Surrogate-model predictions

monoclinic MoO2 (100) on top of AgBr (110) by surrogate r2SCAN+rVV10 (remark: this method failed a lab check: work of separation) -> work of separation per unit area 0.74 J m⁻²
Cmcm V2B3(010) on Pa-3 ZnSe2(110) by surrogate r2SCAN+rVV10 (remark: this method failed a lab check: work of separation) -> work of separation per unit area 2.96 J m⁻²
Ta-terminated Ta2AlC (0001)/Au (111) interface by surrogate r2SCAN+rVV10 (remark: this method has passed no lab check, and failed one on pairs that react) -> interface separation energy 3.98 J m⁻²
TbMg (100) on top of CaTiO3 (010) by surrogate r2SCAN+rVV10 (remark: this method failed a lab check: work of separation) -> work of separation per unit area 3.62 J m⁻²
LaAlO3 (11−20)/CuZn (110) interface by surrogate r2SCAN+rVV10 (remark: this method failed a lab check: a work of adhesion's change between two substrates) -> interface separation energy 1.1 J m⁻²
ScTaO4 (010) on top of SrMoO4 (101) by surrogate r2SCAN+rVV10 -> work of separation per unit area 0.86 J m⁻²
bcc W (110) on top of CoSn2 (101) by surrogate r2SCAN+rVV10 -> work of separation per unit area 3.4 J m⁻²
TiIr3 (110) on top of HoTl (110) by surrogate r2SCAN+rVV10 -> work of separation per unit area 4.4 J m⁻²
P63/mmc La(0001) on Fm-3m Rh(110) by surrogate r2SCAN+rVV10 -> work of separation per unit area 4.58 J m⁻²
Hf2Te (100) on top of K3As (0001) by surrogate r2SCAN+rVV10 (remark: this method failed a lab check: work of separation) -> work of separation per unit area 0.96 J m⁻²
LaMg3 (100) on top of HfTe5 (010) by surrogate r2SCAN+rVV10 -> work of separation per unit area 1.79 J m⁻²
CaSO4 (001) on top of KHoS2 (0001) by surrogate r2SCAN+rVV10 -> work of separation per unit area 0.23 J m⁻²
RuSb2 (110) on top of ScPdSb (110) by surrogate r2SCAN+rVV10 -> work of separation per unit area 1.57 J m⁻²
PbWO4 (001)/Sr (111) interface by surrogate r2SCAN+rVV10 (remark: this method failed a lab check: a work of adhesion's change between two substrates) -> interface separation energy 1.17 J m⁻²
Cd (0001) on top of Th3N4 (0001) by surrogate r2SCAN+rVV10 (remark: this method failed a lab check: work of separation) -> work of separation per unit area 0.74 J m⁻²
Ta2C (0001) on top of rhombohedral Al2O3 (01-12) by surrogate r2SCAN+rVV10 (remark: this method failed a lab check: work of separation) -> work of separation per unit area 2.32 J m⁻²